Estimated by a model fitted to DFT

compound; theory; remark; result
I4/mmm XeF2(101) on P-3m1 ZrS2(0001); ML-predicted r2SCAN+rVV10; -; work of interfacial separation 0.19 J/m2
P-3m1 TiTe2(0001) on C2/m Hf2Te(001); ML-predicted r2SCAN+rVV10; -; work of interfacial separation 0.71 J/m2
Re(0001)/NaCl(001) interface; ML-predicted r2SCAN+rVV10; this method failed a lab check: a work of adhesion's change between two substrates; work of separation (WoS) 0.37 J/m2
film of P4_2/mnm RuO2(110) on P4/mmm NbRu(101); ML-predicted r2SCAN+rVV10; -; work of interfacial separation 4.31 J/m2
film of Pnma SrNbO3(101) on Fm-3m Ag(100); ML-predicted r2SCAN+rVV10; -; work of interfacial separation 1.38 J/m2
film of Pnma NiGe(001) on Fd-3m Ca2Ta2O7(100); ML-predicted r2SCAN+rVV10; this method failed a lab check: work of separation; work of interfacial separation 0.79 J/m2
film of Cmcm Hf3AlN(001) on R-3m Bi(01-12); ML-predicted r2SCAN+rVV10; -; work of interfacial separation 2.12 J/m2
film of P6_3/mmc Ru(10-11) on Pnma Mg2SiO4(100); ML-predicted r2SCAN+rVV10; this method failed a lab check: work of separation; work of interfacial separation 1.2 J/m2
film of I-42d SiO2(110) on P4_2/nmc HgI2(001); ML-predicted r2SCAN+rVV10; -; work of interfacial separation 0.74 J/m2
Re(0001)/TiSi(110) interface; ML-predicted r2SCAN+rVV10; this method has passed no lab check, and failed one on pairs that react; work of separation (WoS) 3.81 J/m2
Pnma LaBO3(100) on R-3c AlF3(10-11); ML-predicted r2SCAN+rVV10; -; work of interfacial separation 1.8 J/m2
Pnma HfSi(001) on Pm-3m YbHg(110); ML-predicted r2SCAN+rVV10; -; work of interfacial separation 2.04 J/m2
film of Pm-3m LaB6(111) on Fm-3m Pt(111); ML-predicted r2SCAN+rVV10; -; work of interfacial separation 3.42 J/m2
film of I4/mcm Ni2B(101) on Cmcm InBr(010); ML-predicted r2SCAN+rVV10; this method failed a lab check: work of separation; work of interfacial separation 1.3 J/m2
film of Fm-3m Rb2Te(110) on F-43m TiNiSn(100); ML-predicted r2SCAN+rVV10; -; work of interfacial separation 0.87 J/m2
film of Pm-3m Cu3Au(110) on Fm-3m LaS(100); ML-predicted r2SCAN+rVV10; -; work of interfacial separation 1.74 J/m2
film of Pnma SrCaSi(101) on P4/nmm LaCuOS(101); ML-predicted r2SCAN+rVV10; -; work of interfacial separation 1.23 J/m2
P4/mmm FeNi(100) on P-3m1 Ag2F(10-10); ML-predicted r2SCAN+rVV10; -; work of interfacial separation 2.87 J/m2
film of Fm-3m PbTe(111) on P4/nmm PrSF(001); ML-predicted r2SCAN+rVV10; -; work of interfacial separation 0.33 J/m2
film of F-43m CuCl(111)A on P-3m1 Nd2O3(0001); ML-predicted r2SCAN+rVV10; -; work of interfacial separation 0.61 J/m2
R-3m Bi(01-12) on Pnma YScO3(100); ML-predicted r2SCAN+rVV10; this method failed a lab check: work of separation; work of interfacial separation 0.5 J/m2
film of Fm-3m K2Se(111) on R-3m RbLuSe2(10-14); ML-predicted r2SCAN+rVV10; -; work of interfacial separation 0.33 J/m2
film of Fm-3m YH2(111) on P6_3/mmc NiSb(10-10); ML-predicted r2SCAN+rVV10; -; work of interfacial separation 1.34 J/m2
film of P6_3/mmc Zr2InN(0001) on Pnma AlO2H(100); ML-predicted r2SCAN+rVV10; this method failed a lab check: work of separation; work of interfacial separation 0.81 J/m2
Ag(001)/NbN(110) interface; ML-predicted r2SCAN+rVV10; this method has passed no lab check, and failed one on pairs that react; work of separation (WoS) 2.2 J/m2
Fm-3m CoSi2(111) on Pnma Ni2Si(001); ML-predicted r2SCAN+rVV10; -; work of interfacial separation 3.18 J/m2
film of Fd-3m LuIr2(111) on Fm-3m NaI(100); ML-predicted r2SCAN+rVV10; this method failed a lab check: work of separation; work of interfacial separation 0.87 J/m2
Pm-3m TbHg(111) on P-3m1 CaCd2As2(0001); ML-predicted r2SCAN+rVV10; this method failed a lab check: work of separation; work of interfacial separation 1.64 J/m2
film of Pm-3m TbZn(110) on I4_1md NbAs(103); ML-predicted r2SCAN+rVV10; -; work of interfacial separation 2.52 J/m2
TiN(001) on MgWO4(010) (wolframite structure); ML-predicted r2SCAN+rVV10; this method failed a lab check: a work of adhesion's change between two substrates; work of separation (WoS) 0.75 J/m2
Fm-3m ZrB12(111) on P6/mmm SrPd5(0001); ML-predicted r2SCAN+rVV10; -; work of interfacial separation 4.58 J/m2
film of P2_1 Te2O5(001) on P-31m SrSb2O6(11-20); ML-predicted r2SCAN+rVV10; -; work of interfacial separation 1.51 J/m2